* amorphous SiO2/HfO2 with an oxide layer of 75% Sr and 25% Sm: ML-DFT (r2SCAN) (remark: a learned potential made the glass; this method failed a lab check; the HfO2 is largely crystalline) change in threshold voltage -1.026 V
* tetragonal Ca-Sn compound CaSn₅ (P4/mmm): ML-r²SCAN+rVV10 bulk modulus 49.6 GPa
* Ca(111)/matlockite-type LaOBr(001): ML-r²SCAN+rVV10 with HSE06 band edges n-type SBH 0.50 eV
* hexagonal titanium gallium silicide (Ti₆GaSi) (P6̄m2), (0001)-oriented surface: ML-DFT (r2SCAN) surface energy per unit area 2.04 J/m²
* monoclinic Mg₂As₂O₇ (magnesium pyroarsenate) (P2₁): ML-DFT (r2SCAN) high-frequency dielectric constant ε∞ 2.89
* ZnTh(BO3)2 (Pmc21): ML-hybrid DFT (HSE06) static dielectric constant ε0 14.9
* amorphous Ti₃₅.₉Al₃.₆O₂₇.₂N₃₃.₃: ML-DFT (r2SCAN) (remark: a learned potential made the glass) static dielectric constant ε0 33.9
* BaZn2As2 (Pnma): ML-hybrid DFT (HSE06) high-frequency dielectric constant ε∞ 11.5
* Eu(OH)2Cl (P21/m), (20-1) surface: ML-DFT (r2SCAN) E_vac − E_VBM 6.99 eV
* CsPaV2O8 (P-3m1): ML-DFT (r2SCAN) bulk modulus 35.6 GPa
* orthorhombic tantalum tungsten boride (Ta₂W₂B) (Cmcm), (1 1 0)-oriented surface: ML-DFT (r2SCAN) WF 4.19 eV
* monoclinic Sc-Mg-Al compound Sc₂Mg₃Al₂ (P2/m): ML-DFT (r2SCAN) plasma energy 3.55 eV
* Ta₃Au/BeTe(001): ML-r²SCAN with HSE06 band edges (remark: this method failed a lab check) n-type SBH 1.96 eV
* (1 2 1) tetragonal AlCu₂BO₄ surface (I4̄): ML-DFT (r2SCAN) E_vac − E_VBM 4.57 eV
* PdGe on CdS(000-1): ML-DFT (r2SCAN) interfacial energy 0.88 J/m²
* monoclinic C₁₅H₇N₅Te (P2₁): ML-r²SCAN+D4 estimated E_gap 1.42 eV